Task: estimate the ML-r2SCAN+U result for monoclinic CoGaMnO₅ (P2₁/c).
Answer: predicted E_gap 1.77 eV

Task: estimate the ML-r2SCAN+rVV10 result for monoclinic Al₂As₆S₆Se₃Te₃ (P2₁/m).
Answer: E_form -0.35 eV atom⁻¹

Task: estimate the ML-HSE06 + spin-orbit coupling result for the In₀.₈₁₂₅Al₀.₁₈₇₅As₀.₅P₀.₅/Ga₀.₇₅Al₀.₂₅P heterojunction grown on GaAs(001) (remark: this method failed a lab check).
Answer: VBM of In₀.₈₁₂₅Al₀.₁₈₇₅As₀.₅P₀.₅ relative to Al₀.₂₅Ga₀.₇₅P 0.32 eV

Q: What does ML-r2SCAN+rVV10 give for Si-N glass (31 at.% N, balance Si, 2.321 g/cc) (remark: a learned potential made the glass)?
A: The formation energy is -0.36 eV atom⁻¹.

Q: What does ML-r2SCAN give for amorphous Ge68Sr32 oxide (remark: a learned potential made the glass)?
A: The predicted electronic gap counting tail states is 3.54 eV.

Q: What does ML-r2SCAN+rVV10 give for Mo-ended CuAl2-structured Mo₂B (001) with a Sb (0001) overlayer (remark: this method failed a lab check)?
A: The reversible work per unit area to separate the interface into two free surfaces is 2.26 J/m^2.

Task: estimate the ML-r2SCAN+rVV10 result for Al₀.₇₇Ge₀.₁₃Zn₀.₁O₁.₅₂ glass (remark: a learned potential made the glass).
Answer: density (d) 3.62 g cm⁻³

Q: What does ML-r2SCAN give for tetragonal Co₄Ni₇Zn (P4/mmm)?
A: The predicted E_gap is 0.00 eV.

Q: What does ML-r2SCAN+rVV10 give for monoclinic Ge₂Se₆Si (C2/c)?
A: The isotropic average of the lattice thermal conductivity tensor at 300 K without isotopic disorder (phonon Boltzmann equation, r2SCAN meta-GGA) is 1.01 W/(m·K).

Task: estimate the ML-HSE06 result for orthorhombic HgMg₈Se₁₂Zn₃ (Cmc2₁).
Answer: predicted E_gap 2.75 eV

Task: estimate the ML-r2SCAN result for the (10-10) surface of trigonal lithium barium orthosilicate (P3₁21).
Answer: surface energy σ 0.88 J/m^2

Q: What does ML-r2SCAN+rVV10 with HSE06 band edges give for spinel-structured MgGa₂O₄ (001) with a V (110) overlayer?
A: The electron Schottky barrier is 0.73 eV.

Task: estimate the ML-r2SCAN result for the a-SiO₂/a-HfO₂ interface with Mo–Zr oxide interlayer (cation ratio 50:50, total cation dose 10.9×10¹⁴ cm⁻²) (remark: a learned potential made the glass; this method failed a lab check; the HfO2 is largely crystalline).
Answer: ΔVT -0.177 V

Q: What does ML-r2SCAN+rVV10 give for monolayer MoTe2 on Ta2Se?
A: The work of separation without relaxation is 0.34 J/m^2.

Q: What does ML-HSE06 give for interstitial H in BN (F-43m) (remark: further charges may be stable)?
A: The (0/-) CTL above the VBM is 4.18 eV.

Q: What does ML-HSE06 + spin-orbit coupling give for the GaSb₀.₅₆₂₅As₀.₄₃₇₅/AlSb heterojunction grown on InP(001) (remark: this method failed a lab check)?
A: The CBM of AlSb relative to GaAs₀.₄₃₇₅Sb₀.₅₆₂₅ is 0.31 eV.

Q: What does ML-r2SCAN give for Ti4Nb4BiB3Sb (C2)?
A: The E_form is -0.55 eV atom⁻¹.

Task: estimate the ML-r2SCAN+rVV10 with HSE06 band edges result for Ni₃Si (110)/CaCd₂As₂ (0001) (remark: this method failed a lab check).
Answer: electron Schottky barrier 0.45 eV

Q: What does ML-r2SCAN give for rhombohedral Mn₈Sc₃Ta (R3m)?
A: The E_form is -0.09 eV atom⁻¹.

Q: What does ML-r2SCAN+rVV10 with HSE06 band edges give for AgMg(110) on YF3(111) (β-YF3 structure)?
A: The electron Schottky barrier is 2.99 eV.

Task: estimate the ML-r2SCAN on a learned potential's paths result for germanium vacancy diffusion in hexagonal osmium digermanide (P6₂22) (path: the easiest).
Answer: migration barrier 0.61 eV

Task: estimate the ML model of a dielectric-dependent hybrid + spin-orbit coupling result for β-AlIn0.25Ga0.75O3/β-In0.25Ga1.75O3 on β-Al0.25In0.25Ga1.5O3(001) (remark: this method failed a lab check).
Answer: VBM of β-AlIn₀.₂₅Ga₀.₇₅O₃ relative to β-In₀.₂₅Ga₁.₇₅O₃ -0.12 eV

Task: estimate the ML-PBEsol result for the (131) surface of orthorhombic C₂RhZr₄ (Cmcm).
Answer: workfunction 3.63 eV

Task: estimate the ML-HSE06 result for monoclinic Lu₁₀Na₁₀O₁₉ (P2).
Answer: predicted E_gap 1.81 eV

Task: estimate the ML-r2SCAN+rVV10 result for the CuC₆N₆H₄O₂ bilayer (remark: this method failed a lab check).
Answer: energy per unit area required to separate the layers 0.263 J/m^2

Task: estimate the ML-r2SCAN result for the amorphous HfSiO₄–Mo₃Hf interface (remark: a learned potential made the glass; this method failed a lab check).
Answer: effective gate work function φm,eff 4.04 eV

Task: estimate the ML-r2SCAN result for In₀.₆₆Sn₀.₁₈Si₀.₁₆O₁.₆₇ glass (remark: a learned potential made the glass).
Answer: static k value 13.9

Q: What does ML-r2SCAN+U give for monoclinic CrFeI₆ (Cm) (remark: without LO-TO splitting)?
A: The highest-frequency Γ mode without LO–TO splitting is 244 1/cm.

Q: What does ML-HSE06 give for rhombohedral HfO₆Te₂ (R-3)?
A: The optical dielectric constant is 3.58.

Task: estimate the ML-r2SCAN result for tetragonal N₇Ti₄V₄ (I4/mmm).
Answer: E_form -1.60 eV atom⁻¹

Q: What does ML-r2SCAN with HSE06 band edges give for a Pd₂Ga contact to AlGaN₂ (0001) (remark: this method failed a lab check)?
A: The electron Schottky barrier is 1.84 eV.

Q: What does ML-r2SCAN+rVV10 give for Ta₀.₆₈Zr₀.₃₂O₂.₃₄ glass (remark: a learned potential made the glass)?
A: The density (d) is 7.07 g cm⁻³.